ML estimates for real and hypothetical materials (not simulated directly):

Q: What does ML-r2SCAN+rVV10 give for Ag2Ga2Se6Si (space group Cc)?
A: The net spin moment is 0.000 μB/atom.

Task: estimate the ML-r2SCAN + spin-orbit coupling result for Na2Te (space group Fm-3m).
Answer: electronic band gap at the r2SCAN+SOC level 2.47 eV

Q: What does ML-DFT (r2SCAN) give for Co2CuGe (space group I4/mmm)?
A: The real part of the dielectric constant at a wavelength of 633 nm is -3.2.

Task: estimate the ML-r2SCAN+rVV10 result for HfSe4Te (space group C2/m) (at 300 K).
Answer: lattice thermal diffusivity α_L 2.60 mm²/s

Q: What does ML-HSE06 + spin-orbit coupling give for Al0.5Ga0.5As0.4375Sb0.5625/In0.3125Al0.6875As on Al0.5Ga0.5As(110)?
A: The estimated bandgap of In0.3125Al0.6875As is 1.55 eV.

Q: What does ML-r2SCAN+rVV10 give for LaNi2Si3 (space group C2/c)?
A: The absolute DOS spin polarization at E_F is 2.1 %.

Q: What does ML-DFT (r2SCAN) give for Ir3Mg2Nb2Ti (space group Pn-3m)?
A: The volumetric mass density is 11.3 g/cm³.

Task: estimate the ML-DFT (r2SCAN) result for Al5RuZr (space group P4/mmm).
Answer: spectral extent of optical hyperbolicity 0.000 eV

Task: estimate the ML-r2SCAN and HSE06 result for AsO6RbU (space group C2/c).
Answer: ionic permittivity 4.7

Task: estimate the ML-r2SCAN+U result for Sr2CoPtO6 (space group P4/mmm).
Answer: logarithmic derivative of the magnetic moment with respect to volume 0.38

Task: estimate the ML-DFT (r2SCAN) result for CaPdRh2 (space group P4/mmm).
Answer: density of states at the Fermi level with spin-orbit coupling 0.93 per eV per atom

Q: What does ML-r2SCAN+rVV10 and r2SCAN give for Ag2In2O6Si (space group Cc)?
A: The highest e_31,f under substrate clamping is 0.70 C/m².

Q: What does ML-r2SCAN+rVV10 give for a-Y-La-Al-Sr-O-N (cation ratio Y:La:Al:Sr = 35:32:26:7, N/(N+O) = 0.2) (remark: a learned potential made the glass)?
A: The average cation coordination number is 5.50.

Q: What does ML-DFT (r2SCAN) give for Al2SbP (space group P-4m2)?
A: The r2SCAN band gap without spin-orbit coupling is 0.81 eV.

Task: estimate the ML-r2SCAN+rVV10 with HSE06 band edges result for nitrogen substituting for sulfur (NS) in Ag2S2SnTe (space group Imm2) (remark: further charges may be stable).
Answer: (-/0) level's depth below the conduction band minimum 0.50 eV

Task: estimate the ML-r2SCAN+rVV10 result for P-3m1 CaMg2Sb2(10-11) on P-3m1 Ge2Sb2Te5(0001).
Answer: shortest interatomic distance across the interface 2.98 Å

Task: estimate the ML-DFT (r2SCAN) result for Al2As2MoO10 (space group Pnma).
Answer: hole effective mass along [001] 16.0 mₑ

Q: What does ML-r2SCAN+rVV10 and r2SCAN give for ordered CdTe0.2S0.8 (space group P3m1)?
A: The longitudinal piezoelectric d constant maximised over direction is 9.3 pC/N.

Q: What does ML-DFT (r2SCAN) give for AgN3Sc4TaTi4 (space group I4/mmm)?
A: The R at λ = 650 nm is 50.8 %.

Q: What does ML-hybrid DFT (HSE06) give for the (1 1 2) facet of O7V2Zn2 (space group Fdd2) (from the bulk band edges)?
A: The conduction band minimum below the vacuum level is 4.57 eV.

Task: estimate the ML-r2SCAN+rVV10 and r2SCAN result for RuSe32Te7 (space group P1).
Answer: maximum squared thickness-shear coupling factor 9.8 %

Task: estimate the ML-DFT (r2SCAN) result for Mg8Ag2Ga (space group Immm).
Answer: bulk modulus −V(∂P/∂V) 50 GPa

Task: estimate the ML-r2SCAN+rVV10 result for CsRb3Pa2S2Cl10 (space group I4mm).
Answer: estimated band gap including spin-orbit coupling 1.99 eV

Task: estimate the ML-DFT (r2SCAN) result for F7SbSr (space group P21/m).
Answer: estimated band gap volume deformation potential -0.19 eV

Q: What does ML-r2SCAN+rVV10 give for Ag3Cl6KNa2 (space group C2/m)?
A: The cohesive energy is 3.12 eV per atom.

Q: What does ML-r2SCAN+rVV10 and r2SCAN give for Cs2HgTe (space group Fm-3m)?
A: The polaron binding energy E_pol (electron) is 24 meV.

Task: estimate the ML-DFT (r2SCAN) result for CaCu3Sb2 (space group Immm).
Answer: ε″ (interband, 5 eV) 7.37

Q: What does ML-DFT (r2SCAN) give for C2Nb4NiSb (space group P-6m2)?
A: The lightness in the CIE L*a*b* color space is 77.8.

Q: What does ML-DFT (r2SCAN) give for Ge4NiPd3Sr2 (space group Pm)?
A: The elastic stiffness constant C11 is 139 GPa.

Q: What does ML-DFT (r2SCAN) give for In3Si8V4Y15 (space group Imm2)?
A: The T_CW is -16 K.

Task: estimate the ML-DFT (r2SCAN) result for YZn4Si2 (space group Cmmm).
Answer: R at λ = 450 nm 61.2 %

Q: What does ML-DFT (r2SCAN) give for Co3Mn (space group Pm-3m)?
A: The ε″ (interband, 1 eV) is 35.8.